These calculated values have been blurred a little, so none is exact

zinc-blende InP, Zn dopant on an In site adjacent to a N dopant on a P site (Zn_In–N_P)
functional: approximate HSE06
remark: at or just beyond a band edge in HSE06
(0/−1) charge transition level above the VBM: -0.07 eV

rutile TiO₂, O vacancy defect adjacent to a Mg dopant on a Ti site (Vac_O–Mg_Ti)
functional: approximate HSE06
remark: sensitive to the host's soft mode; the host may rearrange around Mg_Ti–v_O(+2)
(+2/0) charge transition level above the VBM: -0.02 eV